ML-r2SCAN+rVV10 with HSE06 band edges predicts that the TiO2-terminated cubic perovskite-structured SrTiO$_{3}$(001)–Nb(110) interface has an n-type Schottky barrier height of 0.06 eV.

ML-r2SCAN predicts that NiV on amorphous ZrO2 (remark: a learned potential made the glass) has an ideal work of separation with unrelaxed surfaces of 3.00 J m-2.

ML-r2SCAN gives SrScIn in P63/mmc a formation energy per atom of -0.37 eV/atom.

ML-r2SCAN gives amorphous Si84Ta14Sc2 oxide (remark: a learned potential made the glass) a formation energy per atom of -2.94 eV/atom.

ML-r2SCAN gives orthorhombic Ir$_{5}$Pd$_{2}$ intermetallic in Pbcm, No. 57 a plasma frequency of 5.46 eV.

ML-r2SCAN gives orthorhombic Br$_{10}$H$_{4}$K$_{10}$O$_{5}$Rb$_{6}$ in Cmcm, No. 63 a hole effective mass m$_{p}$* of 21.8 mₑ.

ML-r2SCAN+rVV10 predicts that BiMoTe3 in P3 has a formation energy per atom of -0.21 eV/atom.

ML-r2SCAN+rVV10 predicts that the (101) surface of CdV2O6 in Pbam has a specific surface energy of 0.75 J m-2.

ML-r2SCAN+rVV10 predicts that orthorhombic Y$_{2}$CuInS$_{4}$ (yttrium copper indium sulfide) in Cmcm, No. 63 has a formation energy per atom of -1.63 eV/atom.

ML-HSE06 gives N on the Te site (N$_{Te}$) in rhombohedral AsSiTe$_{3}$ in R$\bar{3}$, No. 148 (remark: further charges may be stable) a transition level ε(0/−) measured from the VBM of 0.00 eV.

ML-r2SCAN predicts that monoclinic Y$_{2}$Pt$_{2}$Sn intermetallic in C2/c, No. 15 has a G-modulus of 38.3 GPa.

ML-HSE06 + spin-orbit coupling predicts that In$_{0.875}$Ga$_{0.125}$As/GaP, strained to GaSb (001) (remark: this method failed a lab check) has a valence band lineup (In$_{0.875}$Ga$_{0.125}$As measured from GaP) of -0.12 eV.

ML-HSE06 predicts that antisite P on the S sublattice (P$_{S}$) in rhombohedral AlCdPS in R3m, No. 160 (remark: further charges may be stable) has a transition level ε(0/−) measured from the VBM of 0.76 eV.

ML-r2SCAN with HSE06's shift gives amorphous Ge46Sb28Te26 (remark: a learned potential made the glass; this method failed a lab check) a predicted E$_{Tauc}$ of 0.27 eV.

ML-r2SCAN predicts that trigonal KNaO$_{3}$Se in P$\bar{3}$m1, No. 164 has a CBM effective mass of 1.46 mₑ.

ML-r2SCAN predicts that orthorhombic PrHf$_{44}$B$_{90}$ (praseodymium hafnium boride) in Cmmm, No. 65 (remark: 4f levels left out) has a predicted bandgap of 0.00 eV.